Estimates, from a fitted model

Yes — the room-temperature ML-estimated electronic permittivity of RbCl<sub>0.75</sub>F<sub>0.25</sub> (No. 225) is 2.17.
For Mg<sub>2</sub>TeO<sub>3</sub>: ML-estimated high-frequency dielectric constant ≈ 3.19